Machine-learning estimates, not calculations

formula & functional & remark & separation work [J/m2] \\
\hline
InGaP$_{2}$(100) [zincblende (110)]/cubic CdS(110) interface & estimated r2SCAN+rVV10 & - & 1.44 \\
CuAu$_{3}$(111)/SrMg$_{2}$N$_{2}$(0001) interface & estimated r2SCAN+rVV10 & this method failed a lab check: work of separation & 1.43 \\
Nb$_{3}$Se$_{4}$(10$\bar{1}$0)/Sr$_{2}$SnS$_{4}$(100) interface & estimated r2SCAN+rVV10 & this method failed a lab check: work of separation & 1.28 \\
Amm2 BaTiO3(100) on P42/mnm MgSb2O6(100) & estimated r2SCAN+rVV10 & - & 0.8 \\
Pb$_{2}$OClF(001)/PtAs$_{2}$(100) interface & estimated r2SCAN+rVV10 & - & 0.66 \\
CoSn$_{2}$(101)/MnBi(10$\bar{1}$0) interface & estimated r2SCAN+rVV10 & - & 1.26 \\
LaSe(100)/BeF$_{2}$(10$\bar{1}$1) interface & estimated r2SCAN+rVV10 & this method failed a lab check: work of separation & 0.96 \\
I4/m Nb5Se4(110) on Fm-3m KI(100) & estimated r2SCAN+rVV10 & this method failed a lab check: work of separation & 0.35 \\
TiSe$_{2}$(0001)/RbSmS$_{2}$(11$\bar{2}$0) interface & estimated r2SCAN+rVV10 & this method failed a lab check: work of separation & 0.38 \\
F-43m CdSe(110) on Fm-3m KCl(100) & estimated r2SCAN+rVV10 & - & 0.21 \\
Ti$_{3}$SiC$_{2}$(0001)/NdZn(111) interface & estimated r2SCAN+rVV10 & - & 3.51 \\
Sn(101)/ZnF$_{2}$(100) interface & estimated r2SCAN+rVV10 & this method failed a lab check: work of separation & 0.42 \\
NiSi$_{2}$(111)/hexagonal BN(0001) interface & estimated r2SCAN+rVV10 & this method failed a lab check: work of separation & 0.32 \\
P63/mmc Cd(0001) on R-3m RbPrSe2(10-11) & estimated r2SCAN+rVV10 & this method failed a lab check: work of separation & 0.34 \\
ThRh$_{3}$(111)/Bi$_{2}$GeTe$_{4}$(0001) interface & estimated r2SCAN+rVV10 & this method failed a lab check: work of separation & 1.75 \\
TmMg(110)/CaGeN$_{2}$(110) interface & estimated r2SCAN+rVV10 & this method failed a lab check: work of separation & 2.37 \\